At the ML-r2SCAN+rVV10 with HSE06 band edges level, the Pm-3n V3Sn(111)/Fd-3m Er2Ge2O7(100) contact (remark: this method failed a lab check; 4f levels left out) shows a ΦBn of 1.01 eV.